Machine-learning estimates, not calculations

{"compound": "4H-SiC", "space_group": "P63mc", "system": "Cd on C's site next to interstitial H", "method": "ML-predicted HSE", "E_bind (Fermi energy at the valence band edge, isolated defects minus complex) [eV]": 0.47}
{"compound": "beta-Ga2O3", "space_group": "C2/m, monoclinic", "system": "complex of C incorporated on the O sublattice and La incorporated on the Ga sublattice (CO–LaGa)", "method": "ML-HSE", "E_bind (C(O) (q = +2) + La(Ga) (q = 0) ⇌ (C(O)–La(Ga)) (q = +2), isolated defects minus complex) [eV]": 0.35}